monolayer ZrS3 on 1T-TaSe2 was studied in ML-r2SCAN+rVV10 with HSE06 band edges (remark: this method failed a lab check), where its electron Schottky barrier equals 0.42 eV. 1L MoTe2 supported on Au (100) was studied in ML-r2SCAN+rVV10 with HSE06 band edges (remark: this method failed a lab check), where its electron Schottky barrier equals 0.65 eV. monolayer phosphorene on PdBi2 was studied in ML-r2SCAN+rVV10 with HSE06 band edges (remark: this method failed a lab check), where its electron Schottky barrier equals 0.33 eV. 1L GaS supported on ZrSiS was studied in ML-r2SCAN+rVV10 with HSE06 band edges (remark: this method failed a lab check), where its electron Schottky barrier equals 1.28 eV. 1L MoSi2N4 supported on Pt3Sn (111) was studied in ML-r2SCAN+rVV10 with HSE06 band edges (remark: this method failed a lab check), where its electron Schottky barrier equals 0.95 eV. 1L PtS2 supported on VTe2 was studied in ML-r2SCAN+rVV10 with HSE06 band edges (remark: this method failed a lab check), where its electron Schottky barrier equals 0.74 eV. Within ML-r2SCAN+rVV10 with HSE06 band edges, 1L GeS supported on Zn (10-10) (remark: this method failed a lab check) is found to have an electron Schottky barrier of 0.94 eV. 1L Sb2Te3 supported on Pb (110) was studied in ML-r2SCAN+rVV10 with HSE06 band edges (remark: this method failed a lab check), where its electron Schottky barrier equals -0.25 eV.